Estimates from a network trained on simulations for materials that may not exist

Calculations on tetragonal Ti₄WMg₃ (P4/mmm) with ML-r2SCAN meta-GGA yield a cohesion energy of 3.96 eV atom⁻¹. With ML-r2SCAN+U, we obtain for tetragonal MgSr₂CoO₅ (I4/mcm) a phonon contribution to the Helmholtz free energy (T = 1000 K) of -264 meV per atom. Calculations on rhombohedral magnesium orthovanadate (Mg₃V₂O₈) (R-3m) with ML-r2SCAN + spin-orbit coupling yield a coefficient α of the linear-in-k spin splitting in the conduction band of 0.0000 eV Å. Calculations on Ba6Dy15Y3TeS2 (Cmc21) with ML-r2SCAN+rVV10 yield an E_form (SOC) of -0.46 eV atom⁻¹. With ML-r2SCAN, of the electrons alone, at long wavelengths, we obtain for YO2 (I4/mmm) a birefringence of 0.136. With ML-HSE06 + spin-orbit coupling, we obtain for gallium antimonide/AlₓGa₁₋ₓSb (x = 0.8125) on InP(110) an estimated bandgap of GaSb of 0.56 eV. Calculations on monoclinic Cu₂CaO₂ (C2/c) with ML-r2SCAN+U yield a phonon contribution to the Helmholtz free energy (T = 200 K) of 33.5 meV per atom. Calculations on monoclinic Sr₆Fe₇Cu₂Ir₃O₃₃ (C2) with ML-r2SCAN+U yield a density of states at the Fermi energy of 0.135 per eV per atom. With ML-r2SCAN meta-GGA, we obtain for orthorhombic Sc₅AsS₄ (Immm) a solar absorptance of an opaque sample of 38.1 %. With ML-r2SCAN meta-GGA, we obtain for orthorhombic Co₂FeN₃ (Imm2) a reflectance at 550 nm of 57.6 %. Calculations on Ca14InNi7Ge4Ir3 (P-4m2) with ML-r2SCAN meta-GGA (remark: probably metallic, and in good metals electrons carry most of the heat) yield a lower limit of lattice thermal conductivity of 0.645 W m-1 K-1. With ML-r2SCAN+rVV10, we obtain for orthorhombic Te₂SnO₇ (Pmn2₁) a mean sound speed of 3.18 km/s. Calculations on monoclinic Er₂OS₂ (P2₁/c) with ML-r2SCAN meta-GGA yield a stiffness coefficient c44 of 52.7 GPa. Calculations on monoclinic Ca₂Mg₃Ni₂Pt (Cm) with ML-r2SCAN meta-GGA yield an average interband ε₂ between 800 and 2500 nm of 36.0. Calculations on triclinic Ag₈Pd₄SbO₄(AsO₄)₇ (P1) with ML-r2SCANh yield an estimated electronic band gap Eg with SOC included of 1.59 eV. Calculations on Zn8Te7S (F-43m) with ML-r2SCAN shifted to the HSE06 gap yield a threshold energy for direct absorption of 10 per micrometer of 3.21 eV.